Estimates for ideal, clean interfaces

Formula; Method; Remark; Work of separation [J/m2]
KMgH3(100) covered by Fe4N(100); ML-predicted r2SCAN+rVV10; this method failed a lab check: work of separation; 0.54